Surrogate-model predictions

With ML-predicted HSE06, we obtain for a nearest-neighbor pair of Ta on the Zn site and Ba at an In site in InGaZnO4 (P2/m) (an ordered alloy) (remark: shallow levels aren't counted) a +2/+1 thermodynamic level (from VBM) of 2.71 eV. With ML-predicted HSE06, we obtain for a nearest-neighbor pair of a Co_i interstitial and a Li_Hf substitution in m-HfO2 (remark: shallow levels aren't counted) a thermodynamic charge transition level (0/-1) from the valence band of 2.15 eV. With estimated HSE06, we obtain for the Al_Si-Fe_i pair in beta-Si3N4 (P63/m) (remark: shallow levels aren't counted) a E(0/-1) − E_VBM of 3.83 eV. With surrogate HSE06, we obtain for the C_Si-Y_Si complex in alpha-quartz SiO2 (P3221) (remark: shallow levels aren't counted) a +1/0 charge-state transition energy above the VBM of 1.06 eV. Calculations on a complex of an In_Al substitution and S replacing an O atom in α-Al2O3 with ML-estimated HSE06 (remark: shallow levels aren't counted) yield a ε(+4/+2) − E_V of 0.63 eV. Calculations on a nearest-neighbor pair of molybdenum at a gallium site and calcium in place of one gallium atom in beta-Ga2O3 (C2/m) with ML-predicted HSE06 (remark: shallow levels aren't counted) yield a E(+1/0) − E_VBM of 2.44 eV. Calculations on the Fe_Al-Mn_Al pair in 2H-AlN with surrogate HSE06 (remark: shallow levels aren't counted) yield an energy of the +2/+1 transition above the valence band top of 0.48 eV. Calculations on interstitial F next to interstitial Ni in bixbyite In2O3 with ML-HSE06 (remark: shallow levels aren't counted) yield a +2/+1 thermodynamic level (from VBM) of 0.19 eV. Calculations on the Se_Si-C_i complex in 4H-SiC with surrogate HSE06 (remark: shallow levels aren't counted) yield a location of ε(+3/+2) above the valence band edge of 0.03 eV. With estimated HSE06, we obtain for the Mn-on-Ga substitution with Ag at a site normally held by Ga as its nearest neighbour in wurtzite GaN (P63mc) (remark: shallow levels aren't counted) a +1/0 thermodynamic level (from VBM) of 0.73 eV. With estimated HSE06, we obtain for a complex of Sc at a Ti site and Zr on the Ti site in rutile TiO2 (remark: shallow levels aren't counted) a 0/-1 charge-state transition energy above the VBM of 0.33 eV. Calculations on the Ca_Be-Y_Be complex in wurtzite BeO (P63mc) with ML-predicted HSE06 (remark: shallow levels aren't counted) yield a +2/+1 thermodynamic level (from VBM) of 0.27 eV. Calculations on the nearest-neighbour configuration of one Mg atom in place of a host Ge atom and Ga substituting for Ge in rutile GeO2 with surrogate HSE06 (remark: shallow levels aren't counted) yield a -1/-2 ionization level above the VBM of 1.3 eV. With ML-estimated HSE06, we obtain for In substituting for Ga as a nearest neighbour of the F-on-P substitution in cubic GaP (remark: shallow levels aren't counted) a transition level above valence band (0/-2) of 1.93 eV. With estimated HSE06, we obtain for Be on Hf's site next to Si on Zr's site in HfZrO4 (Pc) (an ordered alloy) (remark: shallow levels aren't counted) a ε(+1/0) above the valence band maximum of 1.08 eV. With ML-HSE06, we obtain for C on the Sb site paired with a vacancy on the Sb site in zinc-blende GaSb (remark: shallow levels aren't counted) a ε(0/-2) − E_V of 0.6 eV. Calculations on a silicon interstitial beside an extra, interstitial manganese atom in silicon with estimated HSE06 (remark: shallow levels aren't counted) yield a +1/0 ionization level above the VBM of 0.91 eV. With surrogate HSE06, we obtain for C on Se's site next to a vacancy of W in 2H-WSe2 (remark: shallow levels aren't counted) a thermodynamic -1/-2 level above the valence band of 1.11 eV. With estimated HSE06, we obtain for I on O's site next to interstitial Co in fluorite CeO2 (remark: shallow levels aren't counted) a position of the +7/+6 level above the VBM of 0.18 eV. With ML-HSE06, we obtain for Mg replacing a Zr atom next to a vacancy on the Zr site in monoclinic ZrO2 (remark: shallow levels aren't counted) a ε(-4/-6) − E_V of 2.62 eV. With estimated HSE06, we obtain for one K atom in place of a host Ga atom with the Si-on-As substitution as its nearest neighbour in cubic GaAs (remark: shallow levels aren't counted) an energy of the -1/-2 transition above the valence band top of 0.95 eV. Calculations on the Ga_Y-Hf_Y complex in cubic Y2O3 (Ia-3) with ML-HSE06 (remark: shallow levels aren't counted) yield a +2/+1 ionization level above the VBM of 0.45 eV. With estimated HSE06, we obtain for one S atom in place of a host O atom as a nearest neighbour of one Li atom in place of a host Mg atom in MgO (Fm-3m) (remark: shallow levels aren't counted) a 0/-1 level relative to the VBM of 1.34 eV. With surrogate HSE06, we obtain for Na on Zn's site next to interstitial N in wurtzite ZnO (P63mc) (remark: shallow levels aren't counted) a transition level above valence band (+2/+1) of 0.05 eV. With ML-predicted HSE06, we obtain for the first-neighbour pair formed by one Br atom in place of a host N atom and the Ta_B substitutional defect in cubic BN (remark: shallow levels aren't counted) a transition level above valence band (+1/0) of 4.72 eV. Calculations on Sc on the In sublattice and Ga occupying one P site on neighbouring sites in cubic InP (F-43m) with ML-predicted HSE06 (remark: shallow levels aren't counted) yield a +2/+1 level relative to the VBM of 0.06 eV. Calculations on a single Se atom replacing Ge directly beside the B-on-Ge substitution in SiGe, ordered as zinc blende (the real alloy is random) with ML-HSE06 (remark: shallow levels aren't counted) yield a ε(+1/0) − E_V of 0.89 eV. Calculations on a hydrogen interstitial beside substitutional lutetium on the zinc sublattice in zinc-blende ZnS with ML-HSE06 (remark: shallow levels aren't counted) yield a E(+2/0) − E_VBM of 1.54 eV. With surrogate HSE06, we obtain for the Ba_Al-Y_La pair in rhombohedral LaAlO3 (R-3c) (remark: shallow levels aren't counted) a ε(+2/+1) referenced to the valence band edge of 0.29 eV.